According to ML-r2SCAN, HfSr7N6 (Pbcn, no. 60) has an estimated least direct gap of 1.6 eV.

At the ML-r2SCAN level, PtPd3Co3 (C2/m, no. 12) shows a size of the spin polarisation at Fermi level of 64 %.

According to ML-r²SCAN+rVV10, SrRu2Br4Cl6 (C2/m) has an electron density of states mass of 13 m_e.

According to ML-r²SCAN+rVV10, Pt3Ni3CoLaSr3 (P-3m1, no. 164) has a daylight through a 10 nm film of 31 %.